Approximate values from a learned model for known or invented materials.

[ML-r2SCAN+rVV10 with HSE06 band edges] monolayer α-In2Se3 (octahedral In down) on Sc(10-10) (remark: this method failed a lab check): electron barrier = 0.06 eV
[ML-r2SCAN+rVV10 with HSE06 band edges] single-layer MoTe2 in contact with Ag(100) (remark: this method failed a lab check): electron barrier = 0.47 eV
[ML-r2SCAN+rVV10 with HSE06 band edges] single-layer ZrS3 in contact with 1T-TaSe2 (remark: this method failed a lab check): electron barrier = 0.42 eV
[ML-r2SCAN+rVV10 with HSE06 band edges] single-layer α-In2Se3 (octahedral In down) in contact with ZrSiS (remark: this method failed a lab check): electron barrier = -0.18 eV
[ML-r2SCAN+rVV10 with HSE06 band edges] single-layer TiS3 in contact with MoSi2(110) (remark: this method failed a lab check): electron barrier = 0.16 eV
[ML-r2SCAN+rVV10 with HSE06 band edges] monolayer SnO on Ti3C2Cl2 (remark: this method failed a lab check): electron barrier = 2.50 eV
[ML-r2SCAN+rVV10 with HSE06 band edges] single-layer SnO in contact with Au(110) (remark: this method failed a lab check): electron barrier = 1.60 eV
[ML-r2SCAN+rVV10 with HSE06 band edges] single-layer HfSe2 in contact with 1T-TaSe2 (remark: this method failed a lab check): electron barrier = 0.32 eV
[ML-r2SCAN+rVV10 with HSE06 band edges] single-layer PtS2 in contact with Ta(111) (remark: this method failed a lab check): electron barrier = 2.06 eV
[ML-r2SCAN+rVV10 with HSE06 band edges] single-layer MoSe2 in contact with 1T-TaS2 (remark: this method failed a lab check): electron barrier = 1.27 eV
[ML-r2SCAN+rVV10 with HSE06 band edges] monolayer MoSSe (Se side down) on Rh(110) (remark: this method failed a lab check): electron barrier = 1.00 eV
[ML-r2SCAN+rVV10 with HSE06 band edges] single-layer MoSSe (Se side down) in contact with RhTe2 (remark: this method failed a lab check): electron barrier = 1.19 eV
[ML-r2SCAN+rVV10 with HSE06 band edges] monolayer phosphorene on Fe(100) (remark: this method failed a lab check): electron barrier = 0.71 eV
[ML-r2SCAN+rVV10 with HSE06 band edges] single-layer MoSSe (Se side down) in contact with Ru(11-20) (remark: this method failed a lab check): electron barrier = 1.02 eV
[ML-r2SCAN+rVV10 with HSE06 band edges] single-layer BiOCl in contact with ZrSiTe (remark: this method failed a lab check): electron barrier = 0.21 eV
[ML-r2SCAN+rVV10 with HSE06 band edges] single-layer MoSSe (Se side down) in contact with NiTe2 (remark: this method failed a lab check): electron barrier = 0.96 eV
[ML-r2SCAN+rVV10 with HSE06 band edges] monolayer ZrNCl on TiTe2 (remark: this method failed a lab check): electron barrier = 0.38 eV
[ML-r2SCAN+rVV10 with HSE06 band edges] single-layer InSe in contact with Ti3C2Cl2 (remark: this method failed a lab check): electron barrier = 0.56 eV
[ML-r2SCAN+rVV10 with HSE06 band edges] single-layer PdS2 in contact with Mg(0001) (remark: this method failed a lab check): electron barrier = 0.75 eV
[ML-r2SCAN+rVV10 with HSE06 band edges] single-layer MoSe2 in contact with RuO2(110) (remark: this method failed a lab check): electron barrier = 1.40 eV
[ML-r2SCAN+rVV10 with HSE06 band edges] single-layer SnS2 in contact with VN(100) (remark: this method failed a lab check): electron barrier = 0.14 eV
[ML-r2SCAN+rVV10 with HSE06 band edges] monolayer MoSi2N4 on Ga(010) (remark: this method failed a lab check): electron barrier = 0.79 eV
[ML-r2SCAN+rVV10 with HSE06 band edges] single-layer Bi2Se3 in contact with Pd(110) (remark: this method failed a lab check): electron barrier = -0.43 eV
[ML-r2SCAN+rVV10 with HSE06 band edges] single-layer MoSSe (Se side down) in contact with Al(110) (remark: this method failed a lab check): electron barrier = 0.59 eV